Surrogate-model predictions

| crystal | method | work of separation W_sep [J/m^2] |
|---|---|---|
| WC(10-11) on B13C2(01-12) | surrogate r²SCAN+rVV10 | 4.6 |